crystal  space group  system  functional  κL [W m-1 K-1]
NbBiO4  Pna21  at a temperature of 300 K  ML-r²SCAN  1.84